Compound; Symmetry; Case; Functional; Remark; Result
BaCa2S3; Immm, #71; -; ML-r²SCAN+rVV10; -; mean electron effective mass 0.45 m_e
elemental antimony; Fm-3m, #225; Fe as a dilute alloying solute; ML-r2SCAN meta-GGA; -; heat of solution from its element 1.15 eV
gallium phosphide (110) [F-43m]/molybdenum ditelluride (0001) [P63/mmc]; -; -; ML-r²SCAN+rVV10 with HSE06 band edges; -; valence offset (film less substrate) -0.54 eV
monolayer SnO on MoSi2(110); -; -; ML-r²SCAN+rVV10 with HSE06 band edges; this method failed a lab check; electron barrier 1.62 eV
BaYAuS3; Cmcm, #63; (130) facet, from the bulk band edges; ML-HSE06 hybrid DFT; -; ionization energy 4.66 eV
Ca3Hf on amorphous ZrO2; -; -; ML-r2SCAN meta-GGA; a learned potential made the glass; unrelaxed work of separation 3.60 J/m²
Ti2Co2PdAl5; P4/mbm, #127; neutral V_Co, Co-rich; ML-r2SCAN meta-GGA; -; formation energy 1.67 eV
bilayer LaPS4; -; -; ML-r²SCAN+rVV10; this method failed a lab check; work of separation 0.241 J/m²
NaHfF5; P-1, #2; -; ML-HSE06 hybrid DFT; -; estimated band gap 9.17 eV
La2Be2ZrO7; P-421m, #113; -; ML-r2SCAN meta-GGA; -; hole mass 4.0 m_e
BaTiO3/NaTaO3 on La0.5Y0.5AlO3(001); -; -; an ML model of a dielectric-dependent hybrid+SOC; this method failed a lab check; electron barrier from the first layer into the second 0.53 eV
Ca2BeH2F4; I-42m, #121; S_F; ML-r²SCAN with HSE06 band edges; further charges may be stable; transition level above valence band (+1/0) 2.44 eV
C10H14BeIO2; C2/m, #12; -; ML-r²SCAN+rVV10; -; hole mass 6.2 m_e
ordered Ga0.875Al0.125P; F-43m, #216; Zn_Ga; ML-r²SCAN with HSE06 band edges; further charges may be stable; transition level above valence band (0/-1) 0.05 eV
P0.84Bi0.11Pb0.05OxNy glass (N/(N+O) = 0.35); -; -; ML-r²SCAN+rVV10; a learned potential made the glass; Young's modulus 83 GPa
Sr3NF3; P21/m, #11; Sr_i; ML-HSE06 hybrid DFT; further charges may be stable; transition level above valence band (+1/0) 2.67 eV
BiCoO(PO4); P21/c, #14; -; ML-r²SCAN+U and HSE06; -; static dielectric constant 13.7
NbNi3–AlGaN2(000-1) interface; -; -; ML-r²SCAN with HSE06 band edges; this method failed a lab check; electron barrier 2.05 eV
interface of Ge0.5Si0.5 with Ge0.28125Si0.71875 on a (110) Si substrate; -; -; ML-HSE06+SOC; this method failed a lab check; hole barrier from the first layer into the second 0.23 eV
MnIrZnGa; F-43m, #216; -; ML-r2SCAN meta-GGA; -; plasma frequency 5.77 eV
gallium(010)/Al-terminated γ-LiAlO2-structured lithium aluminate (101) interface; -; -; ML-r²SCAN+rVV10 with HSE06 band edges; -; electron barrier 2.86 eV
CsGeBi2PtO8; Cmc21, #36; Ca_Bi; an ML model of the study of a defect (r²SCAN, against HSE06's band edges); further charges may be stable; defect's formation energy in mid-gap, under the growth that favours it 0.88 eV
Mg6TaFeRh5; C2/c, #15; (20-1) facet; ML-r2SCAN meta-GGA; -; work function 3.77 eV
amorphous silica/Tl3Ca interface; -; -; ML-r2SCAN meta-GGA; "a learned potential made the glass; this method failed a lab check"; effective work function 3.31 eV
As20Ge19Sb10Te51 glass; -; -; ML-r2SCAN meta-GGA; a learned potential made the glass; static dielectric constant 27.1
Sr6Nb2Ni2O21; C2/c, #15; P_i; an ML model of the study of a defect (r²SCAN, against HSE06's band edges); further charges may be stable; defect's formation energy in mid-gap, under the growth that favours it 3.99 eV
YSn3–beryllium telluride (001) interface; -; -; ML-r²SCAN with HSE06 band edges; this method failed a lab check; electron barrier 1.47 eV
Cs3I2Br; P-3m1, #164; -; ML-r²SCAN+rVV10; -; mean electron effective mass 0.38 m_e
amorphous Si34B30Al18P18 oxide; -; -; ML-r²SCAN+rVV10; a learned potential made the glass; formation energy -2.75 eV/atom
amorphous Al43Si34Y23 oxynitride with 47% N; -; -; ML-r2SCAN meta-GGA; a learned potential made the glass; static dielectric constant 11.4
K2Pd2Ge; Immm, #71; (001) facet; ML-r2SCAN meta-GGA; -; work function 1.43 eV
Gd3Si5–c-BN(001) interface; -; -; ML-r2SCAN meta-GGA; -; interface energy 3.13 J/m²